About these data: all values are estimated by a machine-learned model of the named method and are neither calculated nor measured. Some random noise has been added.

The predicted total neutral-cluster binding energy for a vacant site bordered by two Bi and one Mg in substitutional positions in Si, using ML-predicted DFT-HSE06, is 5.88 eV.
We report the ML-predicted DFT-HSE06 interstitial binding energy (relative to the existing neutral cluster and a distant neutral interstitial, positive if bound) for the vacancy-dopant cluster PV in germanium with interstitial Cr attached as 3.93 eV.
The ML-predicted DFT-HSE06 data give the total binding energy (fully separated minus clustered, neutral charge states throughout) for a vacancy whose nearest neighbours include one Zn and three As in diamond-cubic germanium as 5.52 eV.
Within the ML-predicted DFT-HSE06 approximation, the interstitial trapping energy (energy before capture minus energy after, neutral charge states throughout) for diamond-cubic Ge containing interstitial Cl attached to a vacancy with four Bi on neighbouring lattice sites takes the value 0.9 eV.
Checked the ML-predicted DFT-HSE06 binding energy Eb for neutral defects (energy released on pairing) for Ag on Si's site next to N on Si's site in diamond cubic Si (Fd-3m) and got about 2.05 eV.
Question: For a substitutional Ge atom next to a W interstitial in Si, what is the binding energy for neutral pair from neutral constituents (positive = bound) in ML-predicted DFT-HSE06? Answer: -0.1 eV.
If you need the E_bind for neutral pair from neutral constituents (energy released on pairing) for Ru in an interstitial position neighboring Nb replacing Ge in zinc blende SiGe (F-43m, no. 216, an ordered alloy), ML-predicted DFT-HSE06 gives 1.3 eV.
In the case of the Ag interstitial neighboring the N interstitial (Agᵢ–Nᵢ) in diamond-cubic germanium, the association energy for neutral defects (positive means attraction) from ML-predicted DFT-HSE06 is 1.8 eV.
This section concerns vanadium at an interstitial site added to a cluster of four Ge substituted next to a vacancy in diamond cubic Si (Fd-3m), whose attachment energy (one extra neutral interstitial joining a neutral cluster, positive if bound) in ML-predicted DFT-HSE06 is 3.1 eV.
Method: ML-predicted DFT-HSE06; property: total neutral-cluster binding energy; structure: a dopant-vacancy complex of composition Te2Bi2V in Si-I; value: about 9.4 eV.
In the case of Ta replacing Ge neighboring a vanadium interstitial defect in zinc-blende Si$_{0.5}$Ge$_{0.5}$ (ordered alloy), the binding energy (positive if they attract) (between neutral defects) from ML-predicted DFT-HSE06 is 1.53 eV.
Checked the ML-predicted DFT-HSE06 complex binding energy (neutral defects, energy cost of separating the pair) for Be_Si–Fe_Si in diamond cubic silicon and got 0.7 eV.
Note on Br on Si's site next to Co on Si's site in diamond cubic Si (Fd-3m): binding energy of the complex for neutral pair from neutral constituents (isolated defects minus complex) with ML-predicted DFT-HSE06 is 2.01 eV.
